Surrogate-model predictions

4H-SiC, vacancy of Si next to interstitial Cl
functional: surrogate HSE06
remark: shallow levels aren't counted
energy of the -2/-3 transition above the valence band top: 2.92 eV

bixbyite In2O3, nearest-neighbor pair of a Li interstitial and Li in place of one In atom
functional: estimated HSE06
remark: shallow levels aren't counted
transition level above valence band (+2/+1): 0.2 eV

α-CaF2, complex of substitutional Ba on the Ca site and Na occupying one Ca site at nearest-neighbour separation
functional: surrogate HSE06
remark: shallow levels aren't counted
ε(+1/0) − E_V: 1.01 eV

monoclinic ZrO2, one Si atom in place of a host Zr atom directly beside a single Ge atom replacing Zr
functional: ML-estimated HSE06
remark: shallow levels aren't counted
-2/-3 charge-state transition energy above the VBM: 5.18 eV